A fitted model's guesses for materials that may not exist (not simulated directly)

Within ML-r2SCAN, quasi-harmonic to first order, Al$_3$Co$_2$LaSc$_2$V (Amm2) is found to have a mean linear thermal expansion at 300 K by r2SCAN of 11.3 10⁻⁶/K.
CuFeO$_8$S$_2$ (C2/m) was studied in ML-DFT-r2SCAN (remark: without LO-TO splitting), where its top optical phonon equals 1236 cm⁻¹.
Within ML-DFT-r2SCAN, SrY2Se4 (Pnma) is found to have an electronic permittivity of 6.16.
Within ML-r2SCAN+rVV10 with HSE06 band edges, a Nb$_2$AlC(0001) contact to YScO$_3$(110) (remark: this method failed a lab check) is found to have an electron barrier of 2.17 eV.
Within ML-DFT-HSE06, the (011) surface plane of lanthanum orthotantalate (P2$_1$/c) (from the bulk band edges) is found to have an ionization potential of 7.67 eV.
the a-AlPrO$_3$/4H-SiC interface was studied in ML-r2SCAN with hybrid band edges (remark: a learned potential made the glass; this method failed a lab check; 4f levels left out), where its electron barrier equals 0.72 eV.
GaLaO$_2$Sb$_2$Sc$_2$ (R3m) was studied in ML-r2SCAN+rVV10, where its predicted band gap equals 0.00 eV.
MoSSe monolayer (Se side down) contacted by Cu$_3$Au(111) was studied in ML-r2SCAN+rVV10 with HSE06 band edges (remark: this method failed a lab check), where its electron barrier equals 0.76 eV.
Within ML-DFT-r2SCAN, amorphous Fe$_{78}$B$_{12}$P$_{10}$ (remark: a learned potential made the glass) is found to have a density of 7.19 g/cm³.
Within ML-r2SCAN+rVV10, a Fe(110)/Bi$_2$Te$_3$(0001) junction (remark: this method failed a lab check) is found to have a work of separation of 1.66 J/m².
Within ML-DFT-HSE06, $\mathrm{Cr_{Cd}}$ in Cd$_3$Mg$_2$Se$_5$ (I$\bar{4}$m2) (remark: further charges may be stable) is found to have a transition level above valence band (+1/0) of 0.55 eV.
the a-Ga$_{0.8}$Sc$_{0.2}$O$_{1.5}$/MoS$_2$ monolayer interface was studied in ML-r2SCAN with hybrid band edges (remark: a learned potential made the glass; this method failed a lab check), where its electron barrier equals 0.78 eV.
amorphous Ta$_2$O$_5$-HfO$_2$-Al$_2$O$_3$-ZrO$_2$ (molar ratio 39:38.2:8.1:14.7) was studied in ML-r2SCAN+rVV10 (remark: a learned potential made the glass), where its formation energy equals -3.27 eV/atom.
Within ML-DFT-HSE06, the (010) surface plane of barium divanadate (C2/m) (from the bulk band edges) is found to have an ionization potential of 5.91 eV.
Within ML-DFT-r2SCAN, the (110) surface plane of AlB$_2$P$_3$ (Imm2) is found to have a surface energy of 1.35 J/m².
Within ML-r2SCAN with HSE06 band edges, CuAl2 on α-Ga2O3(0001) (remark: this method failed a lab check) is found to have an electron barrier of -0.18 eV.
Within ML-DFT-r2SCAN, Ni8In2As (P21) is found to have an energy of formation of -0.10 eV per atom.
amorphous Se$_{39}$S$_{24}$Al$_{20}$P$_{17}$ was studied in ML-r2SCAN+rVV10 (remark: a learned potential made the glass), where its formation energy equals -0.51 eV/atom.
Within ML-r2SCAN+rVV10, amorphous Si44B33Zn17Al6 oxide (remark: a learned potential made the glass) is found to have a density of 2.54 g/cm³.
Within ML-DFT-r2SCAN, N$_8$Ti$_5$Y$_3$ (R$\bar{3}$m) is found to have a bulk modulus of 236 GPa.
Within ML-DFT-r2SCAN, Ce$_2$Ga$_2$Li$_2$RuSi$_3$ (C2/m) is found to have a plasma frequency of 1.64 eV.
Within ML-DFT-r2SCAN, the Y$_5$Si$_3$–InAlP$_2$(001) interface is found to have an interface energy of -1.06 J/m².
Al$_2$Na$_2$O$_{10}$Si$_3$ (C2) was studied in ML-DFT-r2SCAN, where its shear modulus equals 30.3 GPa.
Within ML-DFT-r2SCAN, AlNi12Pt10W6 (Immm) is found to have a bulk modulus of 271 GPa.